Estimated by a model fitted to DFT

Td-TaIrTe4(001)/hexagonal CuS(0001) interface; surrogate r²SCAN+rVV10; W_sep 0.84 J m⁻²
tetragonal TaTe4(100)/tetragonal BaS3(001) interface; surrogate r²SCAN+rVV10 (remark: this method failed a lab check: work of separation); W_sep 0.33 J m⁻²
B1 NdTe(100)/monoclinic BiSe2(100) interface; surrogate r²SCAN+rVV10 (remark: this method failed a lab check: work of separation); W_sep 1.18 J m⁻²
Cu3Au-type VIr3(111)/pyrite-type PdSb2(111) interface; surrogate r²SCAN+rVV10; W_sep 2.92 J m⁻²